ML-r2SCAN meta-GGA predicts that a neutral V_O center in Mg2Al6InO10 (space group Cmm2, no. 35) (O-rich limit) has a formation energy E_f of 6.07 eV.
ML-r2SCAN meta-GGA gives GaHf2TaO8 (space group I-42m, no. 121) (remark: without LO-TO splitting) an ω_max(Γ) of 783 1/cm.
ML-r2SCAN+rVV10 gives La2AlCrS6 (001) (space group P2_1/c, no. 14) (from the bulk band edges) a valence band maximum below the vacuum level of 5.31 eV.
ML-HSE06 hybrid DFT gives RbNaSrP4O12 (110) (space group Cmm2, no. 35) (from the bulk band edges) a valence band maximum below the vacuum level of 7.81 eV.
ML-r2SCAN meta-GGA gives Gd3ONTe2 (101) (space group Pnma, no. 62) a surface energy γ of 0.62 J/m2.
ML-r2SCAN with HSE06 band edges predicts that Se vacancy in Mg2Be3SeS4 (space group I-4m2) (remark: further charges may be stable) has an acceptor level (0/1-) above Ev of 3.73 eV.
ML-DD-RSH-CAM predicts that a Ti_Sc center in ScAl3O6 (space group P-1, no. 2) (remark: further charges may be stable) has a donor level (1+/0) above Ev of 4.54 eV.
ML-r2SCAN+rVV10 gives In4Se3S (space group P63mc) a modulus of elasticity in shear of 15.4 GPa.
ML-r2SCAN, quasi-harmonic to first order gives Pd3Sb (space group Pm-3m) an average linear CTE at 300 K (r2SCAN) of 16.7 ppm/°C.
ML-HSE06 hybrid DFT predicts that CsAgZrS3 (space group Cmcm) has an ion-clamped dielectric constant of 6.11.
ML-r2SCAN+rVV10 gives the B-terminated aluminium diboride-type HfB2(0001)/Au(001) interface (remark: this method failed a lab check) a work of separation of 3.01 J/m2.
ML-r2SCAN+rVV10 with HSE06 band edges gives P-3m1 SnS2(0001) on top of Pmc2_1 ScAlN2(100) [wurtzite (11-20)], lattice match 2 a valence-band edge of SnS2 above that of ScAlN2 of -1.26 eV.
ML-r2SCAN+rVV10 gives melt-quenched amorphous Si–C–N (4 at.% Si, 88 at.% C and 8 at.% N, mass density 3.233 g cm⁻³) (remark: a learned potential made the glass) a formation energy per atom of 0.51 eV per atom.
ML-r2SCAN meta-GGA predicts that the SiW/a-Al2O3 interface (remark: a learned potential made the glass; this method failed a lab check) has a Φm,eff of 4.17 eV.
ML-r2SCAN meta-GGA gives amorphous Te70Ba30 oxide (remark: a learned potential made the glass) a dielectric constant κ (static) of 15.9.
ML-r2SCAN+rVV10 predicts that the Pd-terminated delafossite-type PdCoO2(0001)/Mo(110) interface (remark: this method failed a lab check) has a work of separation of 5.65 J/m2.
ML-r2SCAN+rVV10 predicts that P2_12_12_1 BaSiO3(001)/P-3m1 SrMg2Bi2(0001) (remark: this method failed a lab check) has a work of separation of 0.80 J/m2.
an ML model of the study of a defect (r2SCAN+rVV10, against HSE06's band edges) gives a H_i center in germanium(IV) selenide (space group I-42d, no. 122) (remark: further charges may be stable) a formation energy of the defect with the Fermi level at mid-gap, under growth conditions that favour it of 1.48 eV.
ML-r2SCAN meta-GGA gives CeNb2O7 (20-1) (space group Cm, no. 8) (from the bulk band edges) a valence band maximum below the vacuum level of 7.74 eV.
ML-r2SCAN meta-GGA gives NiIr3Si2 (space group P2_1/m, no. 11) a predicted energy gap of 0.00 eV.
ML-r2SCAN with HSE06's shift gives amorphous Ta20Se20Te43S17 (remark: a learned potential made the glass; this method failed a lab check) a predicted E_Tauc of 1.08 eV.
ML-r2SCAN meta-GGA gives trimagnesium dinitride (space group I4_1/acd, no. 142) a compression modulus of 113 GPa.
ML-r2SCAN meta-GGA gives LiVO3 (space group P21/c) an ion-clamped dielectric constant of 3.56.
ML-r2SCAN meta-GGA predicts that TlIn8Ru3S4 (space group R3m, no. 160) has a compression modulus of 72 GPa.